# Neural-network predictions (not calculations)

amorphous Pr1O1.29N0.14 on GaN | ML-r2SCAN with hybrid band edges (remark: a learned potential made the glass; this method failed a lab check; 4f levels left out) | conduction band offset (Pr1O1.29N0.14 relative to GaN) 1.0 eV
amorphous Si84Al11Mg5 oxide | ML-r2SCAN+rVV10 (remark: a learned potential made the glass) | formation energy per atom -3.0 eV atom⁻¹
LiMg2N2 [P-3m1], (01-12) surface | ML-r2SCAN meta-GGA | γ_surf 0.8 J m⁻²
Fm-3m magnesium oxide (100)/Pnnm ruthenium diphosphide (010) stack | ML-r2SCAN+rVV10 with HSE06 band edges | VBM of MgO relative to RuP2 -0.6 eV
V3(AsO4)2 [P21/c], (011) surface | ML-r2SCAN+U+rVV10 | ionization energy 4.8 eV
CsBe2I5 [P31m], (2-1-11) surface | ML-r2SCAN meta-GGA | ionization energy 6.1 eV
Au4GeP10 [R3m, #160] | ML-r2SCAN meta-GGA (remark: without LO-TO splitting) | ω_max(Γ) 494 cm⁻¹
Pd3PtTe8 [C2/m] | ML-r2SCAN+rVV10 | G 28 GPa
Fm-3m lead sulfide (110)/Fm-3m magnesium germanide (110) stack | ML-r2SCAN+rVV10 with HSE06 band edges | VBM of PbS relative to Mg2Ge -0.8 eV
Ba6Y2Hf4O17 [P6_3/mmc, #194] | ML-r2SCAN meta-GGA | hole effective mass 2.6 m0
InSbSe [Pm], As on Se's site, in the growth that favours it most | ML-r2SCAN+rVV10 with HSE06 band edges (remark: further charges may be stable) | defect formation energy at mid-gap 0.5 eV
NbRh3/germanium(110) | ML-r2SCAN with HSE06 band edges (remark: this method failed a lab check) | E_c − E_F at the interface 0.6 eV
BiAlAs2 [R3m], interstitial As | ML-HSE06 hybrid DFT (remark: further charges may be stable) | (0/-1) level relative to the valence band maximum 0.2 eV
AlCrSi3(100) [I4mm, #107] | ML-r2SCAN meta-GGA | vacuum work function 4.4 eV
SrRh2P2 [P-62m], (10-11) surface | ML-r2SCAN meta-GGA | adsorption energy E_ads of F at the r2SCAN level -1.7 eV
Mg8Ga3Co2Sb3 [P4/mmm, #123] | ML-r2SCAN meta-GGA | plasma energy 4.0 eV
lanthanum aluminum silicon oxynitride glass (La0.44Al0.42Si0.14O0.628N0.628) | ML-r2SCAN+rVV10 (remark: a learned potential made the glass) | elastic modulus 108 GPa
Pm-3m TbHg(100)/Fm-3m strontium sulfide (100) Schottky contact | ML-r2SCAN+rVV10 with HSE06 band edges (remark: this method failed a lab check; 4f levels left out) | E_c − E_F at the interface 0.1 eV
AgTaO3/K0.5Ag0.5TaO3 on Ba0.5Sr0.5TiO3(001) | an ML model of a dielectric-dependent hybrid with spin–orbit coupling (remark: this method failed a lab check) | VBM of AgTaO3 relative to K0.5Ag0.5TaO3 0.4 eV
antifluorite Be2C, B replacing C, in the growth that favours it most | ML-r2SCAN with HSE06 band edges (remark: further charges may be stable) | defect formation energy at mid-gap 0.6 eV
La0.6Ta0.34Ba0.06O1.81 glass | ML-r2SCAN+rVV10 (remark: a learned potential made the glass) | ρ 6.9 g/cm3
Na16TiGe7O24(111) [P1, #1] | ML-r2SCAN meta-GGA | γ_surf 0.7 J m⁻²
RbPt2S3 [R-3m], (0001) surface | an ML model of the study of adsorption in HSE06 (starting from r2SCAN's structures) | adsorption energy E_ads of CO calculated with the HSE06 hybrid functional -0.3 eV
RuCu2Ga7 [Cm, #8] | ML-r2SCAN meta-GGA | G 47 GPa